{"formula": "triclinic C7H6FOTe", "sg": "P-1", "xc": "ML-r2SCAN+rVV10", "hole mass [m_e]": 3.06}
{"formula": "monoclinic Br6Cs2NaY", "sg": "P21/c", "xc": "ML-r²SCAN", "hole mass [m_e]": 5.5}